Neural-network predictions for real and hypothetical materials (not first-principles results):

When In$_{4}$GaPb$_{5}$ in P4/mmm is calculated with ML-GGA-PBEsol, the bulk modulus B$_{0}$ is 44.6 GPa. We ran ML-r²SCAN on LaFe3CuBN2 in P4/nmm and found that its shear modulus μ is 83 GPa. When the (110) surface of TiV2O6 in P42/mnm (from the bulk band edges) is calculated with ML-HSE, the VBM depth below vacuum is 7.22 eV. We ran ML-r2SCAN+rVV10 on RbMgBr$_{3}$ in P6$_{3}$/mmc and found that its CBM effective mass is 0.32 m_0. When Ir on 4H-SiC(000-1) is calculated with ML-r2SCAN with HSE06 band edges (remark: this method failed a lab check), the Schottky barrier Φ$_{n}$ is 1.08 eV. We ran ML-HSE06+SOC on In0.8125Ga0.1875As0.6875Sb0.3125/AlAs0.4375Sb0.5625 on InAs(001) (remark: this method failed a lab check) and found that its valence band step from AlAs$_{0.4375}$Sb$_{0.5625}$ to In$_{0.8125}$Ga$_{0.1875}$As$_{0.6875}$Sb$_{0.3125}$ is 0.28 eV. We ran ML-HSE on an AgVMoTeO$_{8}$(010) slab in P2/c (from the bulk band edges) and found that its VBM depth below vacuum is 7.82 eV. We ran ML-r2SCAN+rVV10 on In4Br7 in C2/c and found that its E$_{f}$ is -0.86 eV atom⁻¹. We ran ML-r²SCAN on Sc$_{6}$WO$_{12}$ in R-3 (remark: without LO-TO splitting) and found that its highest Γ-point phonon frequency is 833 cm⁻¹. When K$_{2}$Er$_{2}$SO$_{3}$ in P2/c is calculated with ML-r2SCAN+rVV10 (remark: without LO-TO splitting), the highest Γ-point phonon frequency is 560 cm⁻¹. When fluorine in gold at 750 K is calculated with ML-r²SCAN, the ΔG$_{seg}$ (bulk → GB) is -0.43 eV. When a Ti$_{2}$Pd/AlGaSb$_{2}$ (001) Schottky junction is calculated with ML-r2SCAN with HSE06 band edges (remark: this method failed a lab check), the Schottky barrier Φ$_{n}$ is 0.45 eV. We ran ML-r2SCAN+U on Mg$_{2}$CrV$_{3}$O$_{8}$ in I2$_{1}$3 and found that its effective mass of a hole (m*$_{h}$) is 7.0 m_0. We ran ML-r2SCAN+D4 on Ag$_{2}$PbRuBr$_{8}$ in P-62m and found that its shear modulus μ is 7.9 GPa. We ran ML-r²SCAN on a single Na ↔ P site swap in sodium calcium pyrophosphate in P-1 (charge: 0) and found that its energy required to interchange two atoms on nearby lattice sites is 4.50 eV. We ran ML-r2SCAN with HSE06 band edges on a Ti$_{2}$AlN/H-terminated diamond (001) Schottky junction (remark: this method failed a lab check) and found that its Schottky barrier Φ$_{n}$ is 4.87 eV. We ran ML-r2SCAN+U on Be15Cr2O18 in P-31m (at 300 K) and found that its lattice thermal conductivity without isotope scattering is 73 W m-1 K-1. When glassy Hf$_{0.82}$Si$_{0.1}$Sr$_{0.08}$O$_{x}$N$_{y}$ (N/(N+O) = 0.5) is calculated with ML-r2SCAN with HSE06's shift (remark: a learned potential made the glass; this method failed a lab check), the estimated Tauc gap energy E$_{T}$ is 3.36 eV. We ran ML-r2SCAN+U+rVV10 on Cs$_{3}$ZnMn$_{2}$F$_{9}$ in R3m and found that its CBM effective mass is 0.49 m_0. When BaCu$_{2}$SbAs in P4/nmm is calculated with ML-r²SCAN, the bulk modulus B$_{0}$ is 69 GPa. When Ba$_{12}$Sr$_{8}$Te$_{2}$Se$_{3}$S$_{15}$ in P2/m is calculated with ML-r2SCAN and r2SCAN+rVV10, the static relative permittivity is 11.9. We ran an ML model of a learned potential on glassy Mg$_{0.44}$Ta$_{0.22}$Si$_{0.21}$Al$_{0.13}$O$_{1.605}$ and found that its density ρ is 4.33 g/cm3. We ran ML-r²SCAN on Ge$_{4}$SbPTe$_{4}$ in R3m and found that its static relative permittivity is 108. When TaNi$_{2}$O$_{7}$ in Pa-3 is calculated with ML-r2SCAN+U, the E$_{f}$ is -1.38 eV atom⁻¹. When ZrAgP$_{2}$HO$_{8}$ in P-3 is calculated with ML-r²SCAN, the estimated energy gap is 3.82 eV. When GeSiB$_{2}$As$_{4}$O$_{13}$ in P-1 is calculated with ML-r²SCAN, the effective mass of a hole (m*$_{h}$) is 6.8 m_0. When a Ba$_{4}$Pd$_{2}$Ag$_{5}$(10-1) slab in P2/m is calculated with ML-BEEF-vdW, on RPBE's structures, the E$_{ads}$(H) from BEEF-vdW is -0.20 eV. We ran ML-r2SCAN+rVV10 on NiBiSb2Pt2Se3 in I-4c2 and found that its estimated energy gap is 0.00 eV. When Co substituting for Ga in strontium gallate in P2$_{1}$/c is calculated with an ML model of the study of a defect (r2SCAN, against HSE06's band edges) (remark: further charges may be stable), the defect formation energy at mid-gap under the most favorable growth conditions is 0.58 eV. We ran ML-r²SCAN on Ca$_{3}$Ga$_{2}$Sn$_{3}$O$_{12}$ in I-42d and found that its estimated energy gap is 3.07 eV. We ran ML-HSE on AgGe6Nb3O20 in C2 and found that its ε$_{inf}$ is 3.51. We ran ML-r²SCAN on a Ca$_{4}$Ba$_{6}$IrPd$_{39}$Al$_{10}$(001) slab in Pmmm and found that its surface energy is 0.99 J/m^2.